Estimates, from a fitted model

Columns: ML-estimated band gap [eV]; ML-estimated rigidity [gigapascals]
Cs6Ho21ClO34 (C2/m): 5.26 49.8
Ba0.95Ca0.05HfN2: 2.14 45.9
Cs3Hg2Cl7: 3.74 5.3
B0.95Al0.05As: 1.82 114
BaH10C4S2: 4.19 6.2
PdS2O5: 2.33 12.7
HfTl2SnSe4: 0.91 16.4
La8As2S15: 2.39 30.2